Surrogate-model predictions

a TiSe₂(0001) (P-3m1)/NdSe₂(100) (P2₁/c) stack was studied in ML-predicted r²SCAN+rVV10 (remark: this method failed a lab check: work of separation), where its work of separation equals 0.37 J/m². a Mn₂Au(110) (I4/mmm)/FeAl₃Si₂(110) (Pbcn) stack was studied in ML-predicted r²SCAN+rVV10, where its work of separation equals 2.68 J/m². Within ML-predicted r²SCAN+rVV10, a PrPt₂(110) (Fd-3m)/LaH₂(110) (Fm-3m) stack is found to have a work of separation of 2.3 J/m². TiN(001) on top of B-terminated CuAl2-type Mo₂B(001) was studied in ML-predicted r²SCAN+rVV10 (remark: this method has passed no lab check, and failed one on pairs that react), where its work of separation equals 2.23 J/m². Within ML-predicted r²SCAN+rVV10, a BAs(110) (F-43m)/KF(100) (Fm-3m) stack is found to have a work of separation of 0.28 J/m². a RuO₂(110) (P4₂/mnm)/LuNiSb(100) (F-43m) stack was studied in ML-predicted r²SCAN+rVV10 (remark: this method failed a lab check: work of separation), where its work of separation equals 2.91 J/m². Within ML-predicted r²SCAN+rVV10, a TiSi₂(001) (Cmcm)/KZnF₃(110) (Pm-3m) stack (remark: this method failed a lab check: work of separation) is found to have a work of separation of 0.93 J/m². Cu(111) on Sb2O3(100) (valentinite structure) was studied in ML-predicted r²SCAN+rVV10 (remark: this method failed a lab check: a work of adhesion's change between two substrates), where its work of separation equals 0.49 J/m². Within ML-predicted r²SCAN+rVV10, a Ni₃Se₂(01-12) (R32)/CaHI(001) (P4/nmm) stack (remark: this method failed a lab check: work of separation) is found to have a work of separation of 0.21 J/m². Cu(111) on top of N-terminated TaN(11−21) (ε-TaN type) was studied in ML-predicted r²SCAN+rVV10 (remark: this method has passed no lab check, and failed one on pairs that react), where its work of separation equals 2.4 J/m². a Cu(100) (Fm-3m)/Cs₂PbCl₆(111) (Fm-3m) stack was studied in ML-predicted r²SCAN+rVV10 (remark: this method failed a lab check: work of separation), where its work of separation equals 1.55 J/m². Os(0001) on HfSi2(111) (C49 structure) was studied in ML-predicted r²SCAN+rVV10 (remark: this method has passed no lab check, and failed one on pairs that react), where its work of separation equals 4.47 J/m².